ML-DFT (r2SCAN) predicts that Ga6S15Sr5Zn in Ama2 has a r2SCAN high-frequency relative permittivity of 4.88. ML-DFT (r2SCAN) gives crystalline TaTiN2 on amorphous SiO2 (remark: a learned potential made the glass; this method failed a lab check) an effective gate work function φ_m,eff of 4.79 eV. ML-hybrid DFT (HSE06) predicts that a (302)-oriented surface of Ni2S3Sr in P41212 (from the bulk band edges) has an ionisation energy of 5.67 eV. ML-r2SCAN+rVV10 gives CaK2Te4Th in P2/m (remark: without LO-TO splitting) a highest phonon wavenumber at q = 0 (without LO–TO splitting) of 182 1/cm. ML-DFT (r2SCAN) gives Ba2Ge3O12Sn2 in I41/acd a ΔH_f of -2.18 eV/atom. ML-r2SCAN+rVV10 predicts that Bi4LiNa3S8 in I-42m has a ΔH_f of -0.86 eV/atom. ML-r2SCAN with HSE06's shift gives amorphous Hf41Ni36Al23 oxide (remark: a learned potential made the glass; this method failed a lab check) an estimated Tauc bandgap E_g of 4.75 eV. ML-hybrid DFT (HSE06) gives a (001)-oriented surface of Bi2O9Se2 in P-1 (from the bulk band edges) an ionisation energy of 8.65 eV. ML-r2SCAN+rVV10, without spin-orbit coupling, averaged at 300 K, over all directions gives DyInS2 in R-3m an average effective mass of holes of 0.309 m_0. ML-DFT (r2SCAN) predicts that BiCa2O6Y in R3 has a shear modulus μ of 61 GPa. ML-DFT (r2SCAN) predicts that a neutral missing barium atom in BaIrO6Sr3 in R-3c (Ba-rich) has a defect formation energy of 4.78 eV. an ML model of a dielectric-dependent hybrid with spin–orbit coupling predicts that the Sr0.5Pb0.5Sn0.75Ti0.25O3/PbTiO3 interface, strained to NaTaO3 (001) (remark: this method failed a lab check) has a valence band offset ΔE_v (positive if lower in PbTiO3) of -0.40 eV. ML-DFT (r2SCAN) gives amorphous Ni46Mg28Ca26 oxide (remark: a learned potential made the glass) an ε_s of 12.0. ML-DFT (r2SCAN) gives a neutral missing magnesium atom in Ag3Mg9Sr in C2/m (Mg-rich) a defect formation energy of 0.94 eV. ML-DFT (r2SCAN) gives S in Au at 650 K a Gibbs free energy of grain boundary segregation of -0.66 eV. ML-hybrid DFT (HSE06) gives Mn7Se8 in C2/m an estimated energy gap of 0.00 eV. ML-r2SCAN+D4 gives a (001)-oriented surface of Bi5FO7 in Ibca a surface energy σ of 0.31 J/m². ML-r2SCAN+rVV10 with HSE06 band edges gives the TiAl(101)/NaF(110) interface a Schottky barrier to the conduction band of 1.87 eV. ML-DFT (r2SCAN) predicts that Al2O3 with a Si3Hf overlayer (remark: a learned potential made the glass; this method failed a lab check) has an effective gate work function φ_m,eff of 4.06 eV. ML-DFT (r2SCAN) gives AsCo16Ni32Si7Zr8 in P-4m2 a bare plasma frequency ω_pl of 2.19 eV. ML-DFT (r2SCAN) gives HfZrCl8 in P21/c a high-frequency dielectric constant of 3.33. ML-DFT (r2SCAN) predicts that Be7SnTe8 in P3m1 has a r2SCAN high-frequency relative permittivity of 8.3. ML-DFT (r2SCAN) predicts that Sc2PdAuGa4 in Amm2 has an incompressibility of 116 GPa. ML-r2SCAN+rVV10 with HSE06 band edges predicts that Pt6Si5(001) (P21/m)/MgO2H2(0001) (P-3m1) (remark: this method failed a lab check) has a Schottky barrier to the conduction band of 3.97 eV.